crystal & space group & theory & result \\
\hline
tetragonal Al$_9$Au$_3$Pt$_3$Sc$_4$V$_9$ & I4mm, #107 & ML-r2SCAN & predicted band gap 0.0 eV \\
CsBaPuO4 & I4mm & ML-r2SCAN & static dielectric constant 17 \\